Estimates, from a fitted model

For each compound: ML-estimated static dielectric constant ε_s; ML-estimated ΔH_f [eV per atom]; ML-estimated volume per atom [Å³ per atom]; ML-estimated shear modulus [GPa]; ML-estimated highest phonon frequency [cm⁻¹]
Cs3DyI6 (cesium dysprosium iodide), 6.5 -1.74 51 5.1 141
ZnNb2S6 (zinc niobium sulfide), 20 -1.00 21 23.4 439
BaCr2PbO6 (barium chromium lead oxide), 32 -2.22 12.8 65 740
Ba2Au0.96Al0.04NbCe0.018O6.04, 25 -2.54 14.5 54 789
Sr2ZnSi1.7Ge0.3O7, 8 -3.05 13.8 46.3 1005
CsCeBr4, 7.0 -2.24 37 7.7 175
Fe2P6W3SO26, 8 -2.20 13.3 37.5 1271
BaNd2O4 (barium neodymium oxide), 23 -3.50 17.0 51 550
TiCa2GeSi2O10, 23 -3.06 11.8 54 1013
GeTiO4, 33 -2.60 10.1 97 859
ZrYTaO6 (zirconium yttrium tantalum oxide), 24 -3.61 12.3 85 838
Na1.33Ag0.67MoO4 (sodium silver molybdenum oxide), 9 -1.82 14.0 18.9 882
MnCs3I4NO3, 6.5 -1.27 35 6.3 1072
TaGeAlO6, 17 -2.80 10.4 118 930
Co2O3H3Br, 6.7 -1.12 11.4 21.3 2756
Sr3MgNb2Se9 (strontium magnesium niobium selenide), 25 -1.46 26 23.1 312
Er4Ge2S3O7, 14 -2.86 14.7 57 706
Sr2HoTaO6, 25 -3.50 14.1 79 808
NiWS4 (nickel tungsten sulfide), 15 -0.56 17.5 34.3 462
Pb0.88Cd0.12F2 (lead cadmium fluoride), 29 -2.34 16.5 21.9 361
Ag2AsH0.9Na0.1O4, 9 -0.96 13.3 12.0 1580
PrSb0.03As0.97O4, 14 -2.68 13.2 56 847
NaGa0.08Fe0.92O2 (sodium gallium iron oxide), 11 -1.83 12.7 37.3 685
Ba2BrN, 25 -1.52 29 19.5 340